Values estimated by a neural network

Task: estimate the ML-r2SCAN+rVV10 with HSE06 band edges result for R-3m Bi(0001) on Fm-3m ZrO2(111) (remark: this method failed a lab check).
Answer: electron Schottky barrier 1.16 eV

Q: What does ML-r2SCAN+rVV10 with HSE06 band edges give for YSe(100) [Fm-3m] deposited on InGaAs<sub>2</sub>(100) [P-4m2] [zincblende (110)] (remark: this method failed a lab check)?
A: The electron Schottky barrier is 0.09 eV.